compound, method, remark, energy of formation [eV/atom]
a-Si₀.₅₃Li₀.₂₄Zr₀.₂₃O₁.₆₄, ML-r²SCAN+rVV10, a learned potential made the glass, -3.05
a-Te₀.₄Al₀.₃₁Zr₀.₂₉O₁.₈₄₅, ML-r²SCAN+rVV10, a learned potential made the glass, -2.44
amorphous Al54Sc46 oxide, ML-r²SCAN+rVV10, a learned potential made the glass, -3.49
amorphous Si64B29Al7 oxynitride with 56% N, ML-r²SCAN+rVV10, a learned potential made the glass, -1.74
a-(GeO2)0.819(Y2O3)0.064(TiO2)0.117, ML-r²SCAN+rVV10, a learned potential made the glass, -2.12
amorphous Ti7Sb6Te87, ML-r²SCAN+rVV10, a learned potential made the glass, 0.01
a-As₂₂S₄₈Sr₃₀, ML-r²SCAN+rVV10, a learned potential made the glass, -1.22
a-H₁₇Hf₅₀N₃₃ (2.366 g/cc), ML-r²SCAN+rVV10, a learned potential made the glass, -1.32
a-Ge₁₈P₄₈Se₁₇Te₁₇, ML-r²SCAN+rVV10, a learned potential made the glass, 0.07
a-Si₀.₅₄Te₀.₄₆O₂, ML-r²SCAN+rVV10, a learned potential made the glass, -2.07
B₂₃Mg₁₂Y₆₅ metallic glass, ML-r²SCAN, a learned potential made the glass, -0.03
amorphous N69Ni23Zr8, ML-r²SCAN, a learned potential made the glass, -0.19